Estimates, from a fitted model

Columns: ML-estimated band gap E_g [electron-volts]; ML-estimated volume per atom [Å³]; ML-estimated ε_∞
BaMg<sub>2</sub>H<sub>8</sub>Fe<sub>0.25</sub>Eu<sub>0.75</sub> 1.99, 12.02, 4.5
PbTe0.55O0.0035Se0.3465S0.1 0.32, 30.8, 25
Ba<sub>2</sub>NaTl<sub>3</sub>S<sub>5</sub> 1.91, 28.1, 6.0
Ag<sub>0.8</sub>K<sub>0.2</sub>O<sub>1.87</sub> 1.34, 14.25, 6.8
Na<sub>2</sub>O<sub>9</sub>Ti<sub>4</sub> 3.42, 11.98, 4.2
GeMg<sub>0.06</sub>Ni<sub>1.94</sub>O<sub>4</sub> 3.75, 9.96, 4.0
Bi2Te0.8S2.2 0.40, 27.9, 20
SeI<sub>4</sub> 1.20, 40.2, 8
Na<sub>2</sub>Ti<sub>2</sub>CdP<sub>2</sub>Se<sub>11</sub> 1.40, 25.0, 7.2
Li<sub>2</sub>SiHgO<sub>4</sub> 3.74, 11.19, 3.3
Ba<sub>3</sub>Tl<sub>7</sub>FeSn<sub>3</sub>S<sub>14</sub> 1.78, 27.7, 6.4
CrF<sub>6</sub> (chromium(VI) fluoride) 3.07, 13.44, 2.7
cubic Zn<sub>0.94</sub>Ba<sub>0.06</sub>Se (F-43m) 2.65, 23.3, 5.9
Ta<sub>6</sub>Mn<sub>3</sub>O<sub>11</sub> 1.16, 12.09, 6.8
Al0.98In0.02H3O3 7.30, 7.30, 2.6
GaAg<sub>5</sub>S<sub>4</sub> 1.55, 20.2, 7.0